Output of a DFT surrogate for possibly hypothetical materials

When glassy silicon boron zirconium oxide (Si$_{0.64}$B$_{0.27}$Zr$_{0.09}$O$_{1.865}$) is calculated with ML-r²SCAN+rVV10 (remark: a learned potential made the glass), the volumetric mass density is 2.4 g/cm3.
We ran ML-r²SCAN+rVV10 on glassy indium zinc tungsten oxide (In$_{0.86}$Zn$_{0.07}$W$_{0.07}$O$_{1.57}$) (remark: a learned potential made the glass) and found that its volumetric mass density is 6.9 g/cm3.
We ran ML-r²SCAN on a-Zr$_{3}$Mg (remark: a learned potential made the glass) and found that its volumetric mass density is 5.4 g/cm3.
When glassy titanium potassium sodium phosphorus oxide (Ti$_{0.58}$K$_{0.27}$Na$_{0.08}$P$_{0.07}$O$_{1.51}$) is calculated with ML-r²SCAN+rVV10 (remark: a learned potential made the glass), the volumetric mass density is 3.3 g/cm3.
When glassy lead titanium oxide (Pb$_{0.56}$Ti$_{0.44}$O$_{1.44}$) is calculated with ML-r²SCAN+rVV10 (remark: a learned potential made the glass), the volumetric mass density is 6.8 g/cm3.
We ran ML-r²SCAN+rVV10 on glassy hafnium scandium silicon oxide (Hf$_{0.7}$Sc$_{0.24}$Si$_{0.06}$O$_{1.88}$) (remark: a learned potential made the glass) and found that its volumetric mass density is 7.9 g/cm3.
We ran ML-r²SCAN+rVV10 on glassy Te-As-Sb (36 at.% As and 27 at.% Sb, balance Te) (remark: a learned potential made the glass) and found that its volumetric mass density is 5.6 g/cm3.
When glassy tin aluminum zinc gallium oxide (Sn$_{0.42}$Al$_{0.26}$Zn$_{0.26}$Ga$_{0.06}$O$_{1.58}$) is calculated with ML-r²SCAN+rVV10 (remark: a learned potential made the glass), the volumetric mass density is 5.6 g/cm3.